A fitted model's guesses for known or invented materials.

Compound; Functional; Result
NaCl(110) (Fm-3m) covered by Zn3Mo2O9(10-2) (P21/m); ML-r²SCAN+rVV10 with HSE06 band edges; valence band discontinuity ΔEv (positive if higher in Zn3Mo2O9) 0.56 eV
P63mc GaN(10-10) on R-3 CaPdF6(10-11), fit 3; ML-r²SCAN+rVV10 with HSE06 band edges; valence band discontinuity ΔEv (positive if higher in GaN) 2.66 eV
Y2Si2O7(010) (C2/m) covered by GaP(100) (F-43m), coincidence cell 2; ML-r²SCAN+rVV10 with HSE06 band edges; valence band discontinuity ΔEv (positive if higher in GaP) 3.30 eV
Cmc21 Bi2SiO5(100) on I-43m Ca4Al6O13(100), fit 2; ML-r²SCAN+rVV10 with HSE06 band edges; valence band discontinuity ΔEv (positive if higher in Bi2SiO5) -0.01 eV
KBr(100) (Fm-3m) covered by Na2O(111) (Fm-3m); ML-r²SCAN+rVV10 with HSE06 band edges; valence band discontinuity ΔEv (positive if higher in Na2O) 2.13 eV
Sr2NI(10-14) (R-3m) covered by Nb2O5(100) (C2/c); ML-r²SCAN+rVV10 with HSE06 band edges; valence band discontinuity ΔEv (positive if higher in Nb2O5) -2.74 eV
MnF2(101) (P42/mnm) covered by MoO3(100) (Pnma); ML-r²SCAN+rVV10 with HSE06 band edges; valence band discontinuity ΔEv (positive if higher in MoO3) -1.62 eV
F-43m HfPdSn(110) on I4/mmm Bi2O2Se(112), fit 2; ML-r²SCAN+rVV10 with HSE06 band edges; valence band discontinuity ΔEv (positive if higher in HfPdSn) 1.29 eV